Estimates, from a fitted model

ML-estimated thermal conductivity [W m⁻¹ K⁻¹]:
NdAl2.94Ga0.06O6 = 4.08
GeRhTa = 6.6
Ag2GeO3 = 1.15
Zr0.87Ti0.25Sb0.9Ir0.98 = 6.3
Cu₃NbSe₀.₇₄S₃.₂₆ = 2.90
PtSe₆Ta₂ = 5.3
BSe₃Sr = 1.11
Ca₄Cr₃GdO₁₀ = 2.31
Ba₀.₈Sr₁.₂SnO₄ = 2.41
Br₅HPt = 0.89
CaP₂Sr₂ = 2.45
BaF₄Pd (No. 14) = 1.72
Sc₀.₁₈Tb₁.₈₂Si₂O₇ = 3.30
AsClO₄Sn₂ = 2.09
GdNdO₃ = 2.09
N₂S₃Tb₄ (No. 12) = 3.18